Estimates for ideal, clean interfaces

F-43m AlAs(111)A on F-43m ZnSe(111)B / ML-estimated r²SCAN+rVV10 / interface separation energy 2 J m-2
Zr2InN(0001)/Ba5Ta4O15(0001) stack / ML-estimated r²SCAN+rVV10 (remark: this method failed a lab check: work of separation) / interface separation energy 0.8 J m-2
In(101)/Sr2Nb5O9(001) stack / ML-estimated r²SCAN+rVV10 / interface separation energy 0.9 J m-2
Sr3SiO(001)/AlAs(110) stack / ML-estimated r²SCAN+rVV10 / interface separation energy 1 J m-2
Ir4Si5(001)/TiTc(100) stack / ML-estimated r²SCAN+rVV10 / interface separation energy 5.4 J m-2
Cu3Al(100)/Ni2B(101) stack / ML-estimated r²SCAN+rVV10 / interface separation energy 3.6 J m-2
Zn(10-10)/NbSi2(10-11) stack / ML-estimated r²SCAN+rVV10 / interface separation energy 2.4 J m-2
YB2(10-11)/ZrSi(010) stack / ML-estimated r²SCAN+rVV10 / interface separation energy 2.4 J m-2